Surrogate-model predictions

film of CuZn (110) on WSi2 (101) by estimated r2SCAN+rVV10 (remark: this method has passed no lab check, and failed one on pairs that react) → work of separation 2.9 J/m²
I41/amd ZrSiO4(100) on P3121 BaZnO2(10-10) by estimated r2SCAN+rVV10 → work of separation 1.73 J/m²
ZrTe2 (0001) (P-3m1) on MnTe (0001) (P6_3/mmc) by estimated r2SCAN+rVV10 (remark: this method failed a lab check: work of separation) → work of separation 0.3 J/m²
Mg(0001) on CdF2(111) (fluorite structure) by estimated r2SCAN+rVV10 (remark: this method failed a lab check: a work of adhesion's change between two substrates) → work of separation 1.69 J/m²
film of Be (0001) on baddeleyite-structured ZrO2 (−111) by estimated r2SCAN+rVV10 (remark: this method failed a lab check: a work of adhesion's change between two substrates) → work of separation 1.21 J/m²
Rb2CaH4 (001) (I4/mmm) on Ba3P4 (100) (Fdd2) by estimated r2SCAN+rVV10 → work of separation 0.36 J/m²
Pt (100) (Fm-3m) on YGe (111) (Cmcm) by estimated r2SCAN+rVV10 → work of separation 4.15 J/m²
TaAs (001) (I4_1md) on P2O5 (100) (Pnma) by estimated r2SCAN+rVV10 (remark: this method failed a lab check: work of separation) → work of separation 0.7 J/m²
CaSnO3 (01-12) (R-3) on VFeSb (100) (F-43m) by estimated r2SCAN+rVV10 → work of separation 2.03 J/m²
NbC (100) (Fm-3m) on LiZn (111) (Fd-3m) by estimated r2SCAN+rVV10 → work of separation 1.39 J/m²
CuAu (101) (P4/mmm) on Pd2Ge (10-10) (P-62m) by estimated r2SCAN+rVV10 → work of separation 2.65 J/m²
Pnma Ir3Si4(100) on Fm-3m TiN(100) by estimated r2SCAN+rVV10 → work of separation 1.99 J/m²
I41/amd Mg2NF(001) on Im-3 IrP3(100) by estimated r2SCAN+rVV10 → work of separation 1.57 J/m²
Ba3P14 (010) (P2_1/c) on SrZnO2 (101) (Pnma) by estimated r2SCAN+rVV10 → work of separation 0.67 J/m²
Zr3Ge (100) (P4_2/n) on VIr3 (100) (Pm-3m) by estimated r2SCAN+rVV10 → work of separation 5.02 J/m²
Ni3Sn4 (001) (C2/m) on BaTe2 (101) (I4/mcm) by estimated r2SCAN+rVV10 (remark: this method failed a lab check: work of separation) → work of separation 1.04 J/m²